Estimated by a model fitted to DFT

1. monoclinic ZrO2, Ta on Zr's site next to interstitial C: ML-estimated HSE06 binding energy (attraction positive) for Ta_Zr(0) + C_i(-2) → Ta_Zr–C_i(-2) 0.55 eV
2. theta-Al2O3 (C2/m), W on Al's site next to interstitial Mn: ML-HSE06 binding energy for all-neutral constituents 1.08 eV
3. zinc-blende ZnS, extra, interstitial Li atom beside a Co interstitial: estimated HSE06 energy gain upon Co_i(+2) + Li_i(+1) → Co_i–Li_i(+3) -0.74 eV
4. monoclinic HfO2, single C interstitial in the first coordination shell of the Se_O substitutional defect: ML-estimated HSE06 binding energy (positive if they attract) (Se_O(0) + C_i(+4) → Se_O–C_i(+4)) 0.81 eV
5. bixbyite In2O3, Be atom occupying an In site next to Mg at an In site: ML-estimated HSE06 binding energy (positive if they attract) (between neutral defects) 0.93 eV
6. zinc-blende InP (F-43m), complex of Ge in place of one In atom and W replacing an In atom: ML-predicted HSE06 binding energy (attraction positive) for Ge_In(+1) + W_In(0) + e⁻ → Ge_In–W_In(0) 0.02 eV
7. 2H-AlN, As at a N site paired with the Al vacancy: ML-predicted HSE06 energy released by the reaction As_N(0) + v_Al(-3) → As_N–v_Al(-3) 1.55 eV
8. 2H-WS2, single Cu atom replacing W with the F_S substitutional defect as its nearest neighbour: ML-estimated HSE06 neutral complex dissociation energy 1.95 eV
9. A-La2O3, one H atom in an interstitial position adjacent to Cl on the O sublattice: surrogate HSE06 binding energy in the neutral charge state 3.57 eV
10. zinc-blende BAs, O substituting for As next to a F_i interstitial: ML-HSE06 neutral binding energy 2.89 eV
11. CuAu-type InGaAs2, Se on As's site next to Sn on Ga's site, an ordered alloy: ML-predicted HSE06 complex binding energy for total charge +2 -0.46 eV
12. diamond cubic Si (Fd-3m), Pd on Si's site next to vanadium (V, which isn't a vacancy) on Si's site: ML-predicted DFT-HSE06 binding energy (positive if they attract) (Pd_Si(-1) + vanadium_Si(0) → Pd_Si–vanadium_Si(-1)) 1.14 eV
13. wurtzite BeO, In on Be's site next to Zn on Be's site: ML-estimated HSE06 complex binding energy for total charge -1 0.56 eV
14. wurtzite GaN (P63mc), extra, interstitial Li atom beside interstitial Fe: ML-HSE06 pair binding energy (Fe_i(+1) + Li_i(+1) → Fe_i–Li_i(+2)) -0.29 eV
15. 2H-WSe2, one Ta atom in place of a host W atom directly beside the Sr-on-W substitution: surrogate HSE06 binding energy with the Fermi level at the conduction band's bottom -1.1 eV
16. bixbyite Y2O3, Cd on Y's site next to Si on O's site: estimated HSE06 fixed-charge binding energy for Cd_Y(-1) + Si_O(+6) → Cd_Y–Si_O(+5) 3.19 eV
17. α-quartz SiO2 (P3221), Ge on Si's site next to interstitial vanadium (V, which isn't a vacancy): estimated DFT-HSE06 association energy for Ge_Si⁰ + vanadium_i¹⁻ ⇌ (Ge_Si-vanadium_i)¹⁻ (energy released on pairing) 1.79 eV
18. beta-Ga2O3, substitutional Ga on the O sublattice next to an Y_Ga substitution: ML-predicted HSE06 binding energy of the neutral pair 0.13 eV
19. 2H-MoS2 (P63/mmc), complex of one In atom in place of a host Mo atom and a single Zn atom replacing Mo at nearest-neighbour separation: estimated HSE06 binding energy of the complex formed via In_Mo(-1) + Zn_Mo(0) → In_Mo–Zn_Mo(-1) 0.46 eV
20. β-Si3N4 (P63/m), Ba_Si-Se_N pair: ML-estimated HSE06 binding energy of the -3 complex -0.09 eV
21. hafnon, HfSiO4, nearest-neighbor pair of substitutional Na on the Hf sublattice and Al substituting for Si: surrogate HSE06 binding energy (positive if they attract) (Al_Si(-1) + Na_Hf(-2) → Al_Si–Na_Hf(-3)) -0.32 eV
22. wurtzite ZnO, Li atom occupying a Zn site next to a Fe interstitial: ML-predicted HSE06 pair binding energy (Li_Zn(-1) + Fe_i(+1) → Li_Zn–Fe_i(0)) 1.05 eV
23. zinc-blende CdTe, Mo_Cd substitutional defect adjacent to Sb on the Cd sublattice: estimated HSE06 binding energy associated with Mo_Cd(+1) + Sb_Cd(+1) → Mo_Cd–Sb_Cd(+2) -0.18 eV
24. rhombohedral LaAlO3, hafnium on the aluminum site next to a chlorine interstitial: ML-predicted HSE06 binding energy (positive if they attract) (Hf_Al(+1) + Cl_i(+1) → Hf_Al–Cl_i(+2)) 0.13 eV
25. Si2N2O (Cmc21), C_N-Nb_Si pair: surrogate HSE06 binding energy when E_F lies at the valence band's top -0.24 eV
26. cuprite Cu2O, C interstitial immediately neighbouring Mg substituting for Cu: ML-HSE06 binding energy (positive if they attract) (Mg_Cu(+1) + C_i(-1) → Mg_Cu–C_i(0)) 1.47 eV
27. ZnTe (F-43m), Fe_i-H_i complex: surrogate HSE06 complex binding energy with E_F at the valence band's top -0.32 eV
28. crystalline InGaZnO4, with Ga and Zn ordered in rows, Si at an O site paired with an O_i interstitial: ML-estimated HSE06 complex binding energy, Si_O(0) + O_i(0) → Si_O–O_i(0) 1.77 eV
29. 4H-SiC, P on Si's site next to interstitial Cu: ML-estimated HSE06 binding energy for E_F pinned at mid-gap -0.42 eV
30. zinc-blende GaSb (F-43m), Cl_i defect and interstitial K on neighbouring sites: estimated HSE06 equilibrium binding energy at the valence band's top 0.04 eV
31. MgO (Fm-3m), 1NN complex of the F_i defect with C on the O sublattice: ML-predicted HSE06 E_B (neutral) 3.32 eV
32. zinc-blende GaP, complex of lutetium at a gallium site and an extra, interstitial gallium atom: ML-HSE06 binding energy of the complex formed via Lu_Ga(0) + Ga_i(+3) → Lu_Ga–Ga_i(+3) 0.46 eV